Approximate values from a learned model for possibly hypothetical materials (not simulated directly).

## film of Ir on AlSb(001)
ML-r2SCAN results
interface energy E_int: -0.26 J/m2

## Sr3Mg6V2Se12S2 (space group P-1), (110) surface
ML-r2SCAN+rVV10 results
valence band maximum below the vacuum level: 5.71 eV

## AlSb–InxAl1−xAs (x = 0.75) heterointerface, pseudomorphic on InP(001)
ML-HSE06 + spin-orbit coupling results
remark: this method failed a lab check
valence band offset Ev(AlSb) − Ev(In0.75Al0.25As): 0.54 eV

## Ac2ClF5 (space group Immm)
ML-r2SCAN results
hole effective mass: 3.8 m0

## Ni3Rh4PdAgIn3 (space group I-4m2)
ML-r2SCAN results
shear modulus G: 59 GPa

## TiSi2-type RuAl2(001) on a cubic PbTiO3(110) substrate
ML-r2SCAN+rVV10 results
remark: this method failed a lab check
W_sep: 1.82 J/m2

## InxGa1−xP (x = 0.1875)–AlxGa1−xAs (x = 0.9375) heterointerface, pseudomorphic on GaAs(110)
ML-HSE06 + spin-orbit coupling results
remark: this method failed a lab check
conduction band offset Ec(Al0.9375Ga0.0625As) − Ec(In0.1875Ga0.8125P): -0.06 eV

## aluminum orthoborate (space group Pna2_1)
ML-r2SCAN results
high-frequency dielectric constant ε∞: 2.91